Source of all values: a machine-learned model estimating the named method's output, not calculations or measurements. Some random noise has been added.

Evaluating the interfacial segregation energy (energy at the preferred interface site, taking the semiconductor interior as zero) for the Ge_Si substitutional defect at the boundary between Si(001) and a film of Rh3Se8 (remark: an idealized interface) with ML-r2SCAN gives 0.0 eV.
For a single Y atom replacing Ga and the W_i defect side by side in Ga2O3 (C2/m), we find the ML-HSE06 neutral-pair binding energy (positive when the pair is more stable than its separate neutral parts) to be 0.53 eV.
The entry for Cu at a site normally held by Si with the W_Ge substitutional defect as its nearest neighbour in SiGe records the ML-HSE06 pair binding strength (energy by which the neutral pair lies below its separate neutral constituents) as 0.50 eV.
In ML-r2SCAN, the segregation energy (energy change on moving the dopant from inside the semiconductor to its most stable interface site) associated with the Mn interstitial at the buried interface of NiSb-covered Si(001) (remark: an idealized interface) is -2.4 eV.
Q: What is the ML-HSE06 pair dissociation energy (energy needed to split the neutral pair into isolated neutral defects) for a single H atom replacing Sb and interstitial Ta on neighbouring sites in zinc-blende GaSb? A: 2.0 eV.
With the ML-HSE06 functional, the defect binding energy (pair and separate parts all uncharged, positive means bound) for the first-neighbour pair formed by a single F atom replacing Si and the Hf interstitial in SiGe, ordered as zinc blende (the real alloy is random) works out to 3.0 eV.
